Estimated by a model fitted to DFT

## NbSe2(0001) on a Co2Si(100) substrate
surrogate r²SCAN+rVV10 results
work of separation: 2.12 J/m2

## YNi2(100) on a TiRu(100) substrate
surrogate r²SCAN+rVV10 results
work of separation: 3.77 J/m2

## Pb(111) coating on HfSi2(101) (C49 structure)
surrogate r²SCAN+rVV10 results
remark: this method has passed no lab check, and failed one on pairs that react
work of separation: 1.32 J/m2

## P63/mmc V2AlC(0001) on P42/mnm MoO2(101)
surrogate r²SCAN+rVV10 results
work of separation: 4.25 J/m2

## TiSi(001) on a monoclinic BiVO4(11-1) substrate
surrogate r²SCAN+rVV10 results
remark: this method failed a lab check: work of separation
work of separation: 1.57 J/m2

## P63/mmc Pt2B(0001) on P42/nmc HfO2(001)
surrogate r²SCAN+rVV10 results
remark: this method failed a lab check: work of separation
work of separation: 1.38 J/m2

## Fm-3m Ac(111) on R-3m Bi(01-12)
surrogate r²SCAN+rVV10 results
work of separation: 1.8 J/m2

## Cu3Al(021) on a TiB2(10-11) substrate
surrogate r²SCAN+rVV10 results
work of separation: 3.27 J/m2